# ML estimates for possibly hypothetical materials

We ran ML-DFT (r2SCAN) on Gd5Y3Nb12Zn15Sn4 (P3m1, no. 156) and found that its ω_p is 1.8 eV.